Machine-learning estimates, not calculations

- Na(110) on BaSO4(100) (baryte structure): ML-estimated r2SCAN+rVV10 (remark: this method failed a lab check: a work of adhesion's change between two substrates) work of separation 0.69 J/m²
- Zr (0001) on Sc2Si2O7 (110): ML-estimated r2SCAN+rVV10 (remark: this method failed a lab check: a work of adhesion's change between two substrates) work of separation 1.62 J/m²
- R-3m LaCuO2 (01-12) with a P63/mmc LiO (10-10) overlayer: ML-estimated r2SCAN+rVV10 work of separation 0.86 J/m²
- Fd-3m Mg2GeO4(110) on Pa-3 PtAs2(110): ML-estimated r2SCAN+rVV10 work of separation 1.56 J/m²
- I-42d ZnSnAs2 (110) with a Pnnm NiSb2 (110) overlayer: ML-estimated r2SCAN+rVV10 (remark: this method failed a lab check: work of separation) work of separation 1.29 J/m²
- P4/n SrBr2 (100) with a P63/mmc Be (0001) overlayer: ML-estimated r2SCAN+rVV10 (remark: this method failed a lab check: work of separation) work of separation 0.46 J/m²
- R-3m MoB2 (01-12) with a P21/m Pt6Si5 (001) overlayer: ML-estimated r2SCAN+rVV10 work of separation 3.41 J/m²
- Aea2 Si2CN4 (100) with a Pm-3m LiTl (110) overlayer: ML-estimated r2SCAN+rVV10 (remark: this method failed a lab check: work of separation) work of separation 1.29 J/m²
- Pm-3n Mo3Ge(111) on P63/mmc Re(10-10): ML-estimated r2SCAN+rVV10 work of separation 4.85 J/m²
- Fm-3m LaMg3 (111) with an I4/mmm TiH2 (101) overlayer: ML-estimated r2SCAN+rVV10 work of separation 1.52 J/m²
- F-43m BP (110) with a Fd-3m YNi2 (100) overlayer: ML-estimated r2SCAN+rVV10 (remark: this method failed a lab check: work of separation) work of separation 2.78 J/m²
- P-6m2 GaSe (0001) with a P-6m2 MoC (11-20) overlayer: ML-estimated r2SCAN+rVV10 (remark: this method failed a lab check: work of separation) work of separation 0.72 J/m²
- Cmcm HfSi2(021) on Fm-3m Au(111): ML-estimated r2SCAN+rVV10 work of separation 2.37 J/m²
- P42/mnm TaO2 (100) with a Fd-3m LaPt2 (111) overlayer: ML-estimated r2SCAN+rVV10 work of separation 2.47 J/m²
- Fm-3m Cs2TeCl6(100) on I41/a SrMoO4(001): ML-estimated r2SCAN+rVV10 work of separation 0.23 J/m²
- Fm-3m ThN (100) with a Fd-3m LiGa (111) overlayer: ML-estimated r2SCAN+rVV10 work of separation 1.46 J/m²
- Mg (0001) on Mo5Si3 (101): ML-estimated r2SCAN+rVV10 (remark: this method has passed no lab check, and failed one on pairs that react) work of separation 2.35 J/m²
- Cmc21 K2Se3 (110) with a P-3m1 BaMg2As2 (0001) overlayer: ML-estimated r2SCAN+rVV10 work of separation 0.44 J/m²
- P63/mmc NiSb(10-11) on Fm-3m PbTe(110): ML-estimated r2SCAN+rVV10 (remark: this method failed a lab check: work of separation) work of separation 1.18 J/m²
- Fd-3m Ge(100) on Fm-3m CaTe(100): ML-estimated r2SCAN+rVV10 work of separation 0.67 J/m²
- P4/mmm NbIr (101) with a P6222 NbGe2 (0001) overlayer: ML-estimated r2SCAN+rVV10 work of separation 4.2 J/m²
- P42/mnm Ti2N(111) on Cmcm YGe3(010): ML-estimated r2SCAN+rVV10 work of separation 3.62 J/m²
- Ca (001) on MgB2 (10−11): ML-estimated r2SCAN+rVV10 (remark: this method has passed no lab check, and failed one on pairs that react) work of separation 1.71 J/m²
- I4/mcm Hf2Si(101) on I41/amd Sn(110): ML-estimated r2SCAN+rVV10 work of separation 2.62 J/m²